Estimates, from a fitted model

ML-estimated formation enthalpy [eV per atom]:
Mg2Ge6, -0.05
strontium sulfite (Pnma, no. 62), -2.44
CrO₃Ru, -1.69
Ta₂Eu₄O (I4/mmm, no. 139), -0.78
CoTiMg₂Se₅, -1.10
WSr₃N₄, -1.09
rubidium hexahydroxostannate, -1.46
praseodymium titanate, -3.62